These calculated values have been blurred a little, so none is exact.

Approximate HSE VBO (In0.5Al0.5As relative to In0.5Ga0.5As) for the In0.5Al0.5As-on-In0.5Ga0.5As(001) heterointerface: -0.2 eV.
Here the VBO (Ge relative to Si0.25Ge0.75) for the interface of Ge on Si0.25Ge0.75(001) (remark: the alloy is an ordered stand-in) is given by approximate r²SCAN as about 0.21 eV.
With exchange and correlation described by approximate r²SCAN, the VBO (In0.5Al0.5P relative to In0.5Ga0.5P) for the In0.5Al0.5P-on-In0.5Ga0.5P(001) heterointerface is -0.15 eV.
Note that the approximate r²SCAN VBO (In0.5Al0.5P relative to In0.5Ga0.5P) for the In0.5Al0.5P-on-In0.5Ga0.5P(001) heterointerface is about -0.18 eV.
In the approximate r²SCAN description of the In0.5Al0.5As-on-InP(001) heterointerface, the VBO (In0.5Al0.5As relative to InP) is about 0.45 eV.
For the In0.5Al0.5As-on-In0.5Ga0.5As(001) heterointerface, approximate r²SCAN gives the VBO (In0.5Al0.5As relative to In0.5Ga0.5As) as about -0.31 eV.
With exchange and correlation described by approximate r²SCAN, the VBO (Si0.75Ge0.25 relative to Si) for the Si0.75Ge0.25/Si(110) interface (remark: the alloy is an ordered stand-in) is about 0.29 eV.
As for the GaAs/Ge(001) interface, the VBO (GaAs relative to Ge) with approximate HSE comes out at about -0.92 eV.
For reference, the approximate r²SCAN VBO (Si0.75Ge0.25 relative to Si) for the Si0.75Ge0.25/Si(001) interface (remark: the alloy is an ordered stand-in) is about 0.12 eV.
Going by approximate HSE, the VBO (Si0.5Ge0.5 relative to Si) for the interface of Si0.5Ge0.5 on Si(111) (remark: the alloy is an ordered stand-in) should be about 0.44 eV.
With exchange and correlation described by approximate r²SCAN, the VBO (Al0.5Ga0.5As relative to GaAs) for the Al0.5Ga0.5As-on-GaAs(001) heterointerface is -0.1 eV.
In the case of the Si0.75Ge0.25/Si(001) interface (remark: the alloy is an ordered stand-in), the VBO (Si0.75Ge0.25 relative to Si) from approximate r²SCAN is 0.2 eV.
Going by approximate HSE, the VBO (Ge relative to Si0.25Ge0.75) for the interface of Ge on Si0.25Ge0.75(001) (remark: the alloy is an ordered stand-in) should be about 0.28 eV.
Approximate HSE predicts the VBO (Ge relative to Si) for the interface of Ge on Si(110) to be about 0.80 eV.
